Machine-learning estimates for known or invented materials (not calculations)

We ran ML-r2SCAN+rVV10 on K6OS2 (space group No. 164) and found that its effective mass of holes is 10 m_0. We ran ML-r2SCAN+U+rVV10 on GaNbO2F4 (space group Cmmm) and found that its estimated band gap is 3.6 eV.